# A fitted model's guesses

Calculations on Bi2Mg4Sn (Cmmm) with ML-DFT-r2SCAN yield an elastic constant C13 of 29 GPa.